Machine-learning estimates, not calculations

Calculations on a Ta2Ni(211)/Zr2InN(0001) junction with ML-predicted r2SCAN+rVV10 yield an interfacial work of separation of 4.3 J/m2. With ML-predicted r2SCAN+rVV10, we obtain for a nickel monosilicide (001)/HoMg(100) junction an interfacial work of separation of 3.33 J/m2. With ML-predicted r2SCAN+rVV10, we obtain for Cmcm VB(010) on F-43m AlSb(110) (remark: this method failed a lab check: work of separation) an interfacial work of separation of 2.87 J/m2. Calculations on Fm-3m Co2FeAl(110) on Fm-3m MgO(100) with ML-predicted r2SCAN+rVV10 (remark: this method failed a lab check: work of separation) yield an interfacial work of separation of 0.81 J/m2. Calculations on Fm-3m Ag(100) on Im-3m Na(110) with ML-predicted r2SCAN+rVV10 yield an interfacial work of separation of 1.2 J/m2. With ML-predicted r2SCAN+rVV10, we obtain for Cmcm Hf3AlN(001) on Pnma Pd3B(010) an interfacial work of separation of 3.92 J/m2. Calculations on Fm-3m Co2MnGe(111) on P312 SrGeTeO6(11-20) with ML-predicted r2SCAN+rVV10 (remark: this method failed a lab check: work of separation) yield an interfacial work of separation of 2.4 J/m2. With ML-predicted r2SCAN+rVV10, we obtain for a LaRu2(100)/cubic cadmium selenide (100) junction (remark: this method failed a lab check: work of separation) an interfacial work of separation of 2.08 J/m2. Calculations on a niobium ditelluride (20-1)/NbAu2(11-20) junction with ML-predicted r2SCAN+rVV10 yield an interfacial work of separation of 1.47 J/m2. Calculations on a molybdenum phosphide (0001)/bismuth ferrite (11-20) junction with ML-predicted r2SCAN+rVV10 (remark: this method failed a lab check: work of separation) yield an interfacial work of separation of 3.44 J/m2. Calculations on Pmmn Cu3Al(001) on Pnma IrSi(101) with ML-predicted r2SCAN+rVV10 yield an interfacial work of separation of 3.04 J/m2. Calculations on a Pd16S7(110)/copper indium telluride (110) junction with ML-predicted r2SCAN+rVV10 (remark: this method failed a lab check: work of separation) yield an interfacial work of separation of 1.53 J/m2.